Approximate values: calculated results with some random noise added.

This section concerns Mo₅Si₃(110) on top of GaSe(0001) (P6₃/mmc) (remark: this method failed a lab check: work of separation), whose work per unit area to separate the interface into two free surfaces in approximate r²SCAN+rVV10 is 0.3 J/m2.
For the (Si_Sc + Si_Sc) complex in cubic scandia, the association energy for neutral pair from neutral constituents (isolated defects minus complex) at the approximate HSE level of theory is 1.29 eV.
Density functional theory with approximate HSE puts the association energy for Fermi level in the middle of the gap (isolated defects minus complex) for Zr on In's site next to interstitial O in bixbyite In2O3 (Ia-3) at about 1.11 eV.
Note that the approximate r²SCAN+rVV10 with HSE06 band edges CBO (Bi₂Te₂S relative to GeBi₂Te₄) for Bi2Te2S on GeBi2Te4 is -0.18 eV.
